Estimates, from a fitted model

For each compound: ML-estimated ionization energy [electron volts]; ML-estimated thermal conductivity [W/(m K)]; ML-estimated band gap E_g [electron-volts]; ML-estimated formation energy [eV/atom]; ML-estimated bulk modulus B [GPa]
GeH₆CBr₃N is 6.2, 0.96, 2.8, -0.43, 10.8
CH₅N₂InCl₃ is 7.2, 1.02, 3.9, -0.57, 13.2
GeH₆CI₃N is 5.5, 1.11, 1.6, -0.28, 10.7
orthorhombic SSeSn₂ [Pnma] is 4.9, 1.23, 1.0, -0.49, 36.4
Cs₃Sb₂I₇.₆₅Br₁.₃₅ is 5.8, 0.262, 2.0, -1.0, 12.7
Cr₂Ag₉HgBi₃S₁₃ is 5.6, 0.240, 1.0, -0.32, 51
Cr₀.₃₉₂Ga₁.₅₆₈Se₃ is 6.1, 1.43, 1.8, -0.75, 40.7
Na₃TiO₄F₃ is 6.9, 1.81, 3.7, -2.4, 45.8
BaBe₂P₂ is 3.9, 4.01, 1.2, -0.8, 66
H₈C₂SeBr₂N₄O₂ is 7.2, 1.12, 3.9, -0.31, 12.8
CuI₂ is 5.8, 1.48, 1.5, -0.23, 17.6
MgSnP₂ is 5.7, 7.8, 1.9, -0.42, 63
ZrS₀.₃Se₁.₇ is 6.3, 4.39, 1.2, -1.5, 37.1
Cs₃BiSe₃ is 4.3, 0.446, 1.9, -1.1, 12.9
Ga₈C₃N₄ is 5.1, 21.3, 1.7, -0.28, 155
SnBiCl₅ is 7.4, 0.54, 2.7, -1.0, 15.1
BeSnP₂ is 5.6, 19.3, 1.6, -0.28, 80
KCl0.96Br0.04 is 8.1, 4.51, 8.2, -2.3, 18.0
LaAgBr4 is 7.2, 0.491, 4.1, -1.7, 29.5
NaLi₂Sb is 3.7, 3.17, 1.5, -0.66, 27.9
Rb₃GaSb₂ is 2.7, 0.86, 1.0, -0.50, 15.5
Sn2.96Pb0.04N4 is 5.8, 25.4, 1.7, 0.02, 167
Te₃Yb₂ is 4.9, 1.16, 0.9, -1.5, 48.1
Cs₂NaMoF₆ is 4.5, 1.29, 4.7, -3.0, 41.4
tetragonal Ti₀.₆₅Sn₀.₃₅O₂ [P4₂/mnm] is 8.3, 10.4, 3.2, -2.8, 209
Mo₀.₉₉Co₀.₀₁O₃ is 9.1, 5.9, 2.8, -1.9, 48.3
H6SiCBr3N is 6.7, 1.11, 4.3, -0.55, 9.5
Ti₃SO₉ is 8.9, 3.31, 3.1, -2.7, 97
Ag₃SmS₃ is 5.7, 0.50, 1.8, -0.9, 61
Bi₀.₆Au₀.₄F₃ is 9.0, 0.83, 2.9, -1.8, 31.3
Li11Cr2Cl17 is 7.3, 1.17, 3.1, -1.9, 28.4
RbPbCl3 is 7.0, 0.474, 3.2, -1.6, 20.0